Predictions of a model fitted to DFT for known or invented materials:

## As2Te3(100)/BaSnO3(100)
ML-r2SCAN+rVV10 with HSE06 band edges results
valence band offset of the film with respect to the substrate: 1.54 eV

## YOF(0001)/K2PtS2(001)
ML-r2SCAN+rVV10 with HSE06 band edges results
valence band offset of the film with respect to the substrate: -4.55 eV

## F-43m CdTe(110) on R-3m RbLaO2(0001), fit 2
ML-r2SCAN+rVV10 with HSE06 band edges results
valence band offset of the film with respect to the substrate: -0.96 eV

## ZnSnF6(01-12)/ferroelectric orthorhombic HfO2(210)
ML-r2SCAN+rVV10 with HSE06 band edges results
valence band offset of the film with respect to the substrate: -2.93 eV

## PrAlO3(10-14)/rhombohedral LaAlO3(10-14)
ML-r2SCAN+rVV10 with HSE06 band edges results
remark: 4f levels left out
valence band offset of the film with respect to the substrate: -0.04 eV

## KMgF3(100)/LaRhO3(001)
ML-r2SCAN+rVV10 with HSE06 band edges results
valence band offset of the film with respect to the substrate: -4.56 eV

## CuAlS2(110)/trigonal SiO2(10-10)
ML-r2SCAN+rVV10 with HSE06 band edges results
valence band offset of the film with respect to the substrate: 3.25 eV

## SnSe2(0001)/Bi2TeO6(010)
ML-r2SCAN+rVV10 with HSE06 band edges results
valence band offset of the film with respect to the substrate: 1.04 eV

## P63/mmc MoS2(0001) on R-3 Ba2BiSbO6(10-14)
ML-r2SCAN+rVV10 with HSE06 band edges results
valence band offset of the film with respect to the substrate: 0.05 eV

## Li2AgSb(110)/HfSiO4(110)
ML-r2SCAN+rVV10 with HSE06 band edges results
valence band offset of the film with respect to the substrate: 5.79 eV

## F-43m AlAs(110) on Fm-3m BaSe(100)
ML-r2SCAN+rVV10 with HSE06 band edges results
valence band offset of the film with respect to the substrate: 0.54 eV

## PbS(100)/AlP(111)B, fit 3
ML-r2SCAN+rVV10 with HSE06 band edges results
valence band offset of the film with respect to the substrate: 0.58 eV

## SrWO4(001)/cubic C(100)
ML-r2SCAN+rVV10 with HSE06 band edges results
valence band offset of the film with respect to the substrate: -3.29 eV

## orthorhombic CsPbBr3(010)/SrIn2P2(0001)
ML-r2SCAN+rVV10 with HSE06 band edges results
valence band offset of the film with respect to the substrate: -0.85 eV

## Fm-3m KBr(100) on P63/mmc K3P(0001)
ML-r2SCAN+rVV10 with HSE06 band edges results
valence band offset of the film with respect to the substrate: -4.05 eV

## C2/m AlNbO4(001) on Fm-3m MgO(100)
ML-r2SCAN+rVV10 with HSE06 band edges results
valence band offset of the film with respect to the substrate: -0.75 eV